# Learned estimates of DFT results for materials that may not exist (not first-principles results)

Crystal & Symmetry & Case & Functional & Electron affinity [eV] \\
\hline
BiAsO$_3$ & No. 11 & (1 0 $\bar{1}$) surface, from the bulk band edges & ML-DFT-r2SCAN & 3.0 \\